Machine-learning estimates, not calculations

diiridium phosphide (110) with a Co2MnAl(110) overlayer by ML-estimated r2SCAN+rVV10 => W_sep 4.6 J/m^2
Nb3Si2(111) with a zirconium diboride (10-11) overlayer by ML-estimated r2SCAN+rVV10 => W_sep 3.81 J/m^2
Pt(001) on N-ended Ta2N(−12−11) (ε-Fe2N structure) by ML-estimated r2SCAN+rVV10 (remark: this method has passed no lab check, and failed one on pairs that react) => W_sep 4.5 J/m^2
tellurium(10-10) with a Pd13Te3(100) overlayer by ML-estimated r2SCAN+rVV10 (remark: this method failed a lab check: work of separation) => W_sep 1.73 J/m^2
lead(111) on top of TaN-terminated ε-Fe2N-structured ditantalum nitride (10−11) by ML-estimated r2SCAN+rVV10 (remark: this method has passed no lab check, and failed one on pairs that react) => W_sep 1.55 J/m^2
Ti3O(10-11) with a niobium-tin(100) overlayer by ML-estimated r2SCAN+rVV10 => W_sep 4.01 J/m^2
cobalt aluminide (110) on top of antifluorite-structured lithium oxide (110) by ML-estimated r2SCAN+rVV10 (remark: this method failed a lab check: a work of adhesion's change between two substrates) => W_sep 1.3 J/m^2
barium sulfide (100) with a dinickel silicide (100) overlayer by ML-estimated r2SCAN+rVV10 (remark: this method failed a lab check: work of separation) => W_sep 1.15 J/m^2
niobium monoboride (111) with a thulium(0001) overlayer by ML-estimated r2SCAN+rVV10 => W_sep 3.55 J/m^2
P-3m1 La2O2S(01-11) on R-3m NaTmS2(10-14) by ML-estimated r2SCAN+rVV10 => W_sep 1.06 J/m^2
Immm CsO(011) on Fm-3m MgO(100) by ML-estimated r2SCAN+rVV10 => W_sep 0.17 J/m^2
P63/mmc Ru(0001) on P212121 Ag2GeO3(010) by ML-estimated r2SCAN+rVV10 (remark: this method failed a lab check: work of separation) => W_sep 2.17 J/m^2
ScAuSn(100) with a Co2FeAl(100) overlayer by ML-estimated r2SCAN+rVV10 (remark: this method failed a lab check: work of separation) => W_sep 3.18 J/m^2
calcium hydride bromide (001) with a Ti2GaC(0001) overlayer by ML-estimated r2SCAN+rVV10 (remark: this method failed a lab check: work of separation) => W_sep 0.65 J/m^2
Fm-3m Rh(111) on Pm-3m TaIr3(100) by ML-estimated r2SCAN+rVV10 => W_sep 6 J/m^2
Ca2PI(0001) with a titanium cobalt antimonide (110) overlayer by ML-estimated r2SCAN+rVV10 => W_sep 0.62 J/m^2